Estimated by a model fitted to DFT

compound, theory, remark, work of separation [J m-2]
Th2N2Te(103) covered by RuAl2(001), estimated r2SCAN+rVV10, -, 1.52
Pnma LaYO3(001) on P21/c NdSe2(100), estimated r2SCAN+rVV10, -, 1.15
KI(100) covered by Ag2BaGeS4(001), estimated r2SCAN+rVV10, -, 0.38
I4/mmm TiH2(101) on Pmn21 AgCd2GaS4(110), estimated r2SCAN+rVV10, this method failed a lab check: work of separation, 0.74
film of TiN(001) on Ti2N(110), estimated r2SCAN+rVV10, "this method has passed no lab check, and failed one on pairs that react", 2.17
P63/mmc Ti2GaN(0001) on Pm-3m LaPb3(111), estimated r2SCAN+rVV10, -, 2.8
K3P(0001) covered by Co2MnGe(110), estimated r2SCAN+rVV10, this method failed a lab check: work of separation, 0.79
Sr3Sn2O7(100) covered by ZnAl2Se4(001), estimated r2SCAN+rVV10, -, 1.1
SiC(111)A (F-43m) covered by ZnO(0001)A, estimated r2SCAN+rVV10, -, 5.7
Ibam Ti6Ge5(010) on Im-3m Li(100), estimated r2SCAN+rVV10, -, 1.88
GeS(001) covered by A15 W(110), estimated r2SCAN+rVV10, this method failed a lab check: work of separation, 2.35
Ni2B(101) covered by Yb(111), estimated r2SCAN+rVV10, -, 3.4